# Learned estimates of DFT results for materials that may not exist

1. amorphous Fe56C26H10N8 (2.462 g/cc): ML-r2SCAN (remark: a learned potential made the glass) static relative permittivity 14